Calculated results with some random noise added

A F$_{\mathrm{O}}$-Ga$_{\mathrm{Zr}}$ pair in monoclinic ZrO$_2$ (space group P2$_1$/c) was studied in approximate hybrid DFT (HSE06), where its binding energy of the complex (Fermi level in the middle of the gap, positive if bound) equals 0.81 eV.
A B$_{\mathrm{Si}}$-C$_{\mathrm{Si}}$ pair in beta-Si$_3$N$_4$ (space group P6$_3$/m) was studied in approximate hybrid DFT (HSE06), where its binding energy of the complex ((B$_{\mathrm{Si}}$-C$_{\mathrm{Si}}$)$^{-}$ formed from B$_{\mathrm{Si}}^{-}$ + C$_{\mathrm{Si}}^{0}$, positive if bound) equals 0.13 eV.
A V$_{\mathrm{O}}$-V$_{\mathrm{O}}$ pair in Si$_2$N$_2$O (space group Cmc2$_1$) was studied in approximate hybrid DFT (HSE06) (remark: v_O–v_O(+4) may not be converged), where its binding energy of the complex (Fermi level at the valence band maximum, positive if bound) equals -1.96 eV.
A Mg$_{\mathrm{Sn}}$ center in tetragonal rutile SnO$_2$ was studied in approximate hybrid DFT (HSE06), where its acceptor ionization energy (0/−) equals 0.71 eV.
A Ca$_{\mathrm{Al}}$-La$_{\mathrm{Al}}$ pair in corundum (Al$_2$O$_3$) was studied in approximate hybrid DFT (HSE06), where its binding energy of the complex ((Ca$_{\mathrm{Al}}$-La$_{\mathrm{Al}}$)$^{0}$ formed from Ca$_{\mathrm{Al}}^{0}$ + La$_{\mathrm{Al}}^{0}$, positive if bound) equals 1.25 eV.
The rhenium–vacancy pair moving on the aluminum sublattice in Al was studied in approximate DFT (r2SCAN) (remark: The lowest form has the vacancy as far from the guest as the definition allows, so they may repel, and be kept together only by the definition), where its migration barrier for 3D percolation equals 3.05 eV.
A N$_{\mathrm{S}}$-Nb$_{\mathrm{W}}$ pair in 2H-WS$_2$ (space group P6$_3$/mmc) was studied in approximate hybrid DFT (HSE06), where its E$_c$ − ε(−/2−) equals 1.19 eV.
Interstitial H in zinc-blende AlAs (space group F-43m) was studied in approximate hybrid DFT (HSE06), where its ε(+/−) − E$_v$ equals 2.09 eV.